# Values estimated by a neural network for materials that may not exist

compound, functional, remark, unrelaxed work of separation [J/m²]
a-Al2O3–Ni3Ta interface, ML-r2SCAN, a learned potential made the glass, 1.80
crystalline MoRuN2 on amorphous HfSiO4, ML-r2SCAN, a learned potential made the glass, 1.22
Zn3Sr on amorphous Al2O3, ML-r2SCAN, a learned potential made the glass, 1.72
a-Al2O3–Cu3W interface, ML-r2SCAN, a learned potential made the glass, 1.17
a-Al2O3–LaV interface, ML-r2SCAN, a learned potential made the glass, 2.90
"a-ZrO2–crystalline Ti3HfC4 interface, with 7 O/nm² at the interface", ML-r2SCAN, a learned potential made the glass, 3.52
"a-HfSiO4–AlW interface, with 7 O/nm² at the interface", ML-r2SCAN, a learned potential made the glass, 1.73
a-ZrO2–BeAu interface, ML-r2SCAN, a learned potential made the glass, 2.65
a-HfO2–Tl3Ni interface, ML-r2SCAN, a learned potential made the glass, 0.33
a-Al2O3–Ti3Ba interface, ML-r2SCAN, a learned potential made the glass, 2.24
a-HfO2–Ca3W interface, ML-r2SCAN, a learned potential made the glass, 2.93
a-ZrO2–Al3Re interface, ML-r2SCAN, a learned potential made the glass, 2.19